Machine-learning estimates, not calculations

{"compound": "film of W(110) on SnO2-terminated BaSnO₃(001)", "method": "estimated r2SCAN+rVV10", "remark": "this method failed a lab check: a work of adhesion's change between two substrates", "interfacial cleavage energy [J m⁻²]": 2.64}
{"compound": "Im-3m Mo(110) on C2/m Nb6C5(11-1)", "method": "estimated r2SCAN+rVV10", "work of separation (WoS) [J m⁻²]": 4.09}
{"compound": "CuSe₂(101) covered by tetragonal YSi₂(001)", "method": "estimated r2SCAN+rVV10", "work of separation (WoS) [J m⁻²]": 1.81}
{"compound": "Ba₃V₂O₈(0001) covered by NbIr₃(111)", "method": "estimated r2SCAN+rVV10", "remark": "this method failed a lab check: work of separation", "work of separation (WoS) [J m⁻²]": 1.02}
{"compound": "LaRh(010) covered by Cd(101̄1)", "method": "estimated r2SCAN+rVV10", "work of separation (WoS) [J m⁻²]": 1.77}
{"compound": "Ru(0001) covered by MnBi(101̄0)", "method": "estimated r2SCAN+rVV10", "work of separation (WoS) [J m⁻²]": 2.62}
{"compound": "film of In(101) on KCl(110)", "method": "estimated r2SCAN+rVV10", "remark": "this method failed a lab check: a work of adhesion's change between two substrates", "interfacial cleavage energy [J m⁻²]": 0.34}
{"compound": "NiSi₂(110) covered by Ho(0001)", "method": "estimated r2SCAN+rVV10", "work of separation (WoS) [J m⁻²]": 3.48}
{"compound": "DyCl₃(010) covered by Ga(111)", "method": "estimated r2SCAN+rVV10", "remark": "this method failed a lab check: work of separation", "work of separation (WoS) [J m⁻²]": 0.37}
{"compound": "TiO₂(101) (I4₁/amd) covered by Sb₂Te₂Se(0001)", "method": "estimated r2SCAN+rVV10", "work of separation (WoS) [J m⁻²]": 0.26}
{"compound": "SrBi₂O₄(100) covered by Gd₂Sn₂O₇(110)", "method": "estimated r2SCAN+rVV10", "work of separation (WoS) [J m⁻²]": 0.52}
{"compound": "I41md NbAs(103) on Ibam SiS2(010)", "method": "estimated r2SCAN+rVV10", "remark": "this method failed a lab check: work of separation", "work of separation (WoS) [J m⁻²]": 0.29}
{"compound": "BaTiF₆(101̄0) covered by PdCu₃(100)", "method": "estimated r2SCAN+rVV10", "remark": "this method failed a lab check: work of separation", "work of separation (WoS) [J m⁻²]": 0.36}
{"compound": "Bi₂MgO₆(101) covered by MgSiN₂(010)", "method": "estimated r2SCAN+rVV10", "work of separation (WoS) [J m⁻²]": 3.31}
{"compound": "ScPdSb(110) covered by TlBr(110)", "method": "estimated r2SCAN+rVV10", "work of separation (WoS) [J m⁻²]": 1.08}
{"compound": "WB₂(0001) covered by NbSi₂(0001)", "method": "estimated r2SCAN+rVV10", "work of separation (WoS) [J m⁻²]": 5.24}
{"compound": "R-3m Bi(0001) on Cmcm HfTe5(010)", "method": "estimated r2SCAN+rVV10", "work of separation (WoS) [J m⁻²]": 0.31}
{"compound": "Sn(101) covered by TiIr₃(100)", "method": "estimated r2SCAN+rVV10", "work of separation (WoS) [J m⁻²]": 3.55}
{"compound": "InAs(111)A covered by BaH₂(100)", "method": "estimated r2SCAN+rVV10", "work of separation (WoS) [J m⁻²]": 1.05}
{"compound": "SrMg₂As₂(0001) covered by NbGe₂(0001)", "method": "estimated r2SCAN+rVV10", "remark": "this method failed a lab check: work of separation", "work of separation (WoS) [J m⁻²]": 1.22}
{"compound": "P63/mmc YCuO2(11-20) on Pnnm RuAs2(001)", "method": "estimated r2SCAN+rVV10", "work of separation (WoS) [J m⁻²]": 1.31}
{"compound": "Pnma HfSi(001) on Im-3m W(111)", "method": "estimated r2SCAN+rVV10", "work of separation (WoS) [J m⁻²]": 3.88}
{"compound": "AgCl(100) covered by WB(112)", "method": "estimated r2SCAN+rVV10", "remark": "this method failed a lab check: work of separation", "work of separation (WoS) [J m⁻²]": 1.32}
{"compound": "SrY₂O₄(100) covered by AuSn₄(001)", "method": "estimated r2SCAN+rVV10", "remark": "this method failed a lab check: work of separation", "work of separation (WoS) [J m⁻²]": 0.85}